Calculated results with some random noise added

α-Al2O3 (R-3c), nearest-neighbor pair of nitrogen in place of one oxygen atom and magnesium at an aluminum site
functional: approximate HSE06
thermodynamic charge transition level (+1/0) from the valence band: 0.91 eV

zinc-blende SiGe, interstitial F with the V_Ge defect as its nearest neighbour, an ordered alloy
functional: approximate HSE06
remark: v_Ge–F_i can rearrange into a lower defect; v_Ge(-1) can rearrange into a lower defect; F_i can rearrange into a lower defect
binding energy (positive if they attract) (v_Ge(-1) + F_i(-1) → v_Ge–F_i(-2)): 2.13 eV